Estimates from a network trained on simulations for real and hypothetical materials.

Calculations on ordered CdSiAs0.5P1.5 (C2) (absolute temperature 300 K) with ML-r²SCAN yield a cutoff frequency for 50% of the phonon heat transport of 33.5 cm-1.
With ML-r²SCAN, we obtain for Eu3OSc (Pm-3m) a reflectance at a wavelength of 633 nm of 45.1 %.
With ML-r²SCAN, we obtain for O7Sr2Ti2Zn (P-421m) (absolute temperature 300 K) a constant-volume heat capacity of 2.33 MJ/(m³ K).
Calculations on Li3GdN2 (Cccm) with ML-r²SCAN yield a hole polaron binding energy of 118 meV.
Calculations on GeRh5Ti2 (Pbam) with ML-r²SCAN yield a total solar absorptance of an opaque surface of 41.4 %.
With ML-r²SCAN, we obtain for Ba4RaMn2CoO12 (Pmmm) a daylight transmission at 10 nm thickness of 71.8 %.
Calculations on Ca4CoSn8 (Pmm2) with ML-r²SCAN yield an imaginary part of the interband dielectric function at 0.75 eV of 66.
With ML-HSE, we obtain for Ba3MgN16W4Zn8 (C2) a refr. index of 2.38.
Calculations on MgWO4 (P2/c) with ML-r²SCAN yield a F_vib including zero-point energy at 100 K of 74.8 meV/atom.
Calculations on TaW5Mo4 (P4/mmm) with ML-r²SCAN yield an optical absorption per unit volume of a small spherical particle in water between 700 and 1350 nm of 4.23 μm²/μm³.
Calculations on MgMoPt2 (P4/mmm) with ML-r²SCAN yield an unscreened Drude ħω_p of 5.68 eV.
With ML-r²SCAN, we obtain for a neutral manganese vacancy defect in Fe6MnNi6 (P6/mmm) (Mn-rich conditions) an E_f (unrelaxed) of 2.05 eV.
With ML-r²SCAN, we obtain for AuCo2Sc5 (I4/mcm) a CIELAB lightness L* of 79.1.
Calculations on Mg2InTaS6 (Pbam) with ML-r²SCAN shifted to the HSE06 gap yield an Abbe coefficient of 7.3.
Calculations on Ni6RuSi2 (C2/m) with ML-r²SCAN yield a lowest Drude plasma frequency of 2.81 eV.
Calculations on AgAl5 (P-3m1) with ML-r²SCAN yield a universal anisotropy of 0.227.